Properties predicted by machine learning for known or invented materials:

* amorphous SiO$_{2}$/HfO$_{2}$ interface modified by an oxide layer of 75 at.% Te and 25 at.% Pb on a cation basis: ML-r2SCAN (remark: a learned potential made the glass; this method failed a lab check; the HfO2 is largely crystalline) threshold shift -0.857 V
* Y$_{2}$CaO$_{4}$ (Pnma, No. 62): ML-HSE06 electronic permittivity 3.68
* Bi$_{2}$Cu$_{2}$HfY$_{10}$SeS$_{4}$ (C2/m, No. 12), (1 3 $\bar{2}$)-oriented surface: ML-r2SCAN work function 3.20 eV
* Mg$_{2}$GeTe$_{4}$ (Pnma, No. 62), Ga atom occupying a Mg lattice site (GaMg): an ML model of the study of a defect (r2SCAN, against HSE06's band edges) (remark: further charges may be stable) defect's formation energy in mid-gap, under the growth that favours it 0.57 eV
* Pt$_{3}$Co on an amorphous SiO$_{2}$ substrate: ML-r2SCAN (remark: a learned potential made the glass; this method failed a lab check) effective work function 5.04 eV
* cubic CaF$_{2}$ (111)/tetragonal Ba$_{4}$As$_{2}$O (101) heterostructure: ML-r2SCAN+rVV10 with HSE06 band edges valence offset (film less substrate) -6.63 eV
* film of hexagonal MoC (11$\bar{2}$0) on cubic Y$_{2}$O$_{3}$ (110): ML-r2SCAN+rVV10 (remark: this method failed a lab check) work of separation 1.86 J/m²
* Sr(111) on BaO(001) (rock salt structure): ML-r2SCAN+rVV10 (remark: this method failed a lab check) work of separation 0.52 J/m²
* Au$_{6}$Pt$_{4}$InTm (Cmmm, No. 65): ML-r2SCAN (remark: 4f levels left out) estimated band gap 0.00 eV
* NiBaC (Cm, No. 8): ML-r2SCAN estimated band gap 0.00 eV
* K3Fe2Br9 (P63/mmc): ML-r2SCAN+U+rVV10 formation energy -1.22 eV/atom
* Ba2Pd6GaSb (R-3m): ML-r2SCAN formation energy -0.67 eV/atom
* NaSr3PdO6 (R-3c): ML-r2SCAN estimated band gap 0.00 eV
* Rh$_{2}$Co$_{3}$La$_{8}$ (C2/m, No. 12): ML-r2SCAN shear modulus 12.4 GPa
* Os$_{3}$Mg$_{5}$ (I4/mcm, No. 140): ML-r2SCAN plasma frequency 3.02 eV
* RhOs$_{2}$CeB$_{2}$ (Cmmm, No. 65): ML-r2SCAN formation energy -0.54 eV/atom